ML-r²SCAN gives a neutral Fe vacancy (VFe) in Fe2 La6 Zn1 (Immm, #71) (in the iron-rich limit) a formation energy of 0.29 eV.

ML-r2SCAN+rVV10 with HSE06 band edges predicts that Pt(001) bonded to orthorhombic perovskite-structured LaInO3(010) has an electron barrier of 2.39 eV.

ML-r2SCAN+U gives Cu2 O5 W1 (C2/m, #12) a mean electron effective mass of 10.5 electron masses.

ML-r2SCAN+rVV10 gives Na(110) [Im-3m] on a LaBO3(100) [Pnma] substrate (remark: this method failed a lab check) a work of separation of 0.64 J/m².

ML-HSE06 predicts that Ca3 Co1 O4 (Cm, #8) has an estimated band gap of 3.71 eV.

ML-HSE06 on a learned potential's paths predicts that V_Sb migration in Ca1 Sb3 Te4 (Pm-3m, #221) (ion charge: 2, path: the easiest) has a migration barrier of 0.74 eV.

ML-r²SCAN gives a-Al0.53Si0.47O1.1N0.43 (remark: a learned potential made the glass) an estimated gap with tail states of 3.51 eV.

ML-r²SCAN predicts that a-Ge4Sb23S73 (at.%) (remark: a learned potential made the glass) has a static dielectric constant of 12.7.

ML-r2SCAN with HSE06 band edges gives Ti on the Ta site (TiTa) in Ni3 S8 Ta2 (Pbam, #55) (in the growth limit that most favours this defect) (remark: further charges may be stable) a formation energy with Fermi level in mid gap of 0.57 eV.

ML-r²SCAN predicts that Cd1 Li2 Se1 Sn1 Te3 (Pc, #7) has an electronic permittivity by r2SCAN of 6.34.

ML-r2SCAN+rVV10 predicts that the Cd3 Cl16 Cs2 K6 Zn1 (110) surface (P1, #1) (from the bulk band edges) has an ionization potential of 6.57 eV.

ML-r²SCAN gives the (11-21) surface of Bi2PN (P-62m) a work function of 3.96 eV.

ML-r2SCAN+rVV10 gives a-(SiO2)0.697(Y2O3)0.096(ZrO2)0.18(B2O3)0.028 (remark: a learned potential made the glass) a Young's modulus of 76 GPa.

ML-r2SCAN+rVV10 gives H12 N2 P24 S2 (P-1, #2) an estimated band gap of 1.70 eV.

ML-r²SCAN gives the Ba1 Cu1 In1 Pb1 Rh1 (201) surface (P4/nmm, #129) a work function of 3.31 eV.

ML-r2SCAN with HSE06 band edges predicts that a Ca vacancy (VCa) in Ca1 Mg3 O20 Te8 (Cc, #9) (in the growth limit that most favours this defect) (remark: further charges may be stable) has a formation energy with Fermi level in mid gap of 0.53 eV.

ML-r²SCAN predicts that La1 Rh1 Zn2 (Cmcm, #63) has a plasma frequency of 3.96 eV.

ML-HSE06 gives the (210) surface of RbPaS3 (Pm-3m) (from the bulk band edges) an ionization potential of 5.67 eV.

ML-r2SCAN with HSE06 band edges gives Li on the Sr site (LiSr) in brownmillerite Sr2ScGaO5 (in the growth limit that most favours this defect) (remark: further charges may be stable) a formation energy with Fermi level in mid gap of 0.60 eV.

ML-r2SCAN+D4 predicts that the Br9 Cd6 I2 Li3 (20-1) surface (P21, #4) has a surface energy of 0.20 J/m².

ML-r2SCAN with HSE06 band edges gives a Sc antisite on the Sr site (ScSr) in S4 Sc2 Sr1 (Fd-3m, #227) (in the growth limit that most favours this defect) (remark: further charges may be stable) a formation energy with Fermi level in mid gap of -0.18 eV.

ML-r2SCAN+rVV10 gives Cd(0001) bonded to CuAl2-structured Ta2Si(112) (remark: this method failed a lab check) a work of separation of 2.15 J/m².

ML-r2SCAN+rVV10 with HSE06 band edges gives monolayer HfSe2 on AuAl2(111) (remark: this method failed a lab check) an electron barrier of 0.21 eV.

ML-r²SCAN gives Ni2 S3 Sr1 (P41212, #92) (temp. 300 K) an isotopically pure lattice thermal conductivity of 1.50 W/(m K).